{"compound": "PuP2O6F2", "space_group": "C2/m, monoclinic", "method": "ML-r²SCAN+rVV10", "hole effective mass [mₑ]": 5.4}